Output of a DFT surrogate for materials that may not exist:

ML-r2SCAN+rVV10 run on amorphous Si61H24C15 at 2.187 g/cm³ (remark: a learned potential made the glass) finished: Young's modulus = 102 GPa
ML-r2SCAN+rVV10 run on Ir₆₈N₂₁H₇O₄ glass (density 1.570 g/cm³) (remark: a learned potential made the glass) finished: Young's modulus = 108 GPa
ML-r2SCAN run on Li4Y4Sc3TaTi12 [P63mc], (0001) surface finished: surface energy = 1.11 J/m²
ML-r2SCAN run on monoclinic Cr₁₁FeSi₂₄ [C2] finished: formation energy = -0.19 eV per atom
ML-HSE06 run on monoclinic Ca₃AgAlSb₂Se₂ [Cc] finished: formation energy = -1.25 eV per atom
ML-r2SCAN+rVV10 run on tetragonal gadolinium vanadate (100) with a cubic rhodium(110) overlayer (remark: this method failed a lab check) finished: work of separation = 1.32 J/m²
ML-r2SCAN+rVV10 run on trigonal Cu₂MgS₂ [P-3m1] finished: electron effective mass = 0.214 electron masses
ML-r2SCAN run on amorphous Co49B37W11Ta3 (remark: a learned potential made the glass; the modulus is about 15% above a fully relaxed glass's) finished: Young's modulus = 236 GPa
ML-r2SCAN run on orthorhombic Ta₃Al₃Ni₁₀Pd₃Rh₆ [Amm2] finished: formation energy = -0.45 eV per atom
ML-r2SCAN with HSE06's shift run on As₄S₈₉Te₇ glass (remark: a learned potential made the glass; this method failed a lab check) finished: estimated Tauc gap = 1.94 eV
ML-r2SCAN+rVV10 run on rock salt-type potassium chloride (001)/bismuth(0001) interface (remark: this method failed a lab check) finished: work of separation = 0.19 J/m²
ML-HSE06 run on tetragonal K₂NbPN₄ [I-4] finished: estimated band gap = 3.61 eV
ML-r2SCAN+U run on cubic Ag₄(SO₄)Se [P2₁3] (remark: without LO-TO splitting) finished: highest zone-center phonon = 1118 cm⁻¹
ML-r2SCAN+rVV10 run on antifluorite-type sodium oxide (111)/yttrium(0001) interface (remark: this method failed a lab check) finished: work of separation = 0.84 J/m²
ML-r2SCAN run on Ba2Si [P-62m], (10-10) surface finished: surface energy = 0.47 J/m²
ML-r2SCAN+rVV10 run on triclinic (NO)(IF₅)(NO₃) [P-1] finished: hole mass = 9.9 m_e
ML-r2SCAN run on rhombohedral W₄Cr₉ [R-3m] finished: plasma frequency = 2.40 eV
ML-r2SCAN with hybrid band edges run on amorphous Sn0.8Hf0.2O1.22N0.52 on GaN (remark: a learned potential made the glass; this method failed a lab check) finished: electron barrier = -0.60 eV
ML-r2SCAN+rVV10 run on amorphous Zr48P42Ca6Ta4 oxide (remark: a learned potential made the glass) finished: Young's modulus = 80 GPa
ML-r2SCAN+rVV10 run on orthorhombic SrCrSnAs₂ [Pbcm] finished: bulk modulus = 52 GPa
ML-r2SCAN run on monoclinic Cs₄U₃Si₄O₁₇ [C2/m] finished: electron effective mass = 9.0 electron masses
ML-r2SCAN run on cubic CuAgAuGa [F-43m] finished: plasma frequency = 8.67 eV
ML-HSE06 run on (110) tetragonal Sr₂TiGeO₆ surface [P4/mmm], from the bulk band edges finished: ionization energy = 7.42 eV
ML-HSE06 run on (120) tetragonal K₂Re₃SnPd₃S₁₀ surface [P4₂/m], from the bulk band edges finished: ionization energy = 5.20 eV